Machine-learning estimates (not simulated directly):

Calculations on Sc4Hf3O12 [No. 2] with ML-DFT (r2SCAN) yield an electronic permittivity of 4.48.
With ML-r2SCAN with HSE06's shift, we obtain for La0.73Al0.21Hf0.06O1.53 glass (remark: a learned potential made the glass; this method failed a lab check) an estimated Tauc gap of 5.22 eV.
With ML-DD-RSH-CAM with spin-orbit coupling, we obtain for Li2BeCl4 [No. 164] an estimated band gap of 9.65 eV.
Calculations on a Mo contact to AlGaN2(000-1) with ML-r2SCAN with HSE06 band edges (remark: this method failed a lab check) yield an electron barrier of 1.90 eV.
With ML-DFT (r2SCAN), we obtain for CdGa3SiP5 [No. 20] (remark: without LO-TO splitting) a highest zone-center phonon of 470 cm-1.
Calculations on an aluminum atom occupying a germanium lattice site in beta-NaFeO2-type cadmium germanium nitride with ML-hybrid DFT (HSE06) (remark: further charges may be stable) yield a transition level above valence band (0/-1) of 0.41 eV.
With ML-r2SCAN+rVV10, we obtain for Zr2Ni2AlBi [I-42d] an electron effective mass of 0.65 m_e.
Calculations on BiFe(SO3)3(100) [No. 19] (from the bulk band edges) with ML-hybrid DFT (HSE06) yield an ionization potential of 8.25 eV.